| crystal | symmetry | case | functional | E_f [eV] |
|---|---|---|---|---|
| SrSc2O4 | Pnma | neutral O vacancy, O-rich | ML-r2SCAN | 7.1 |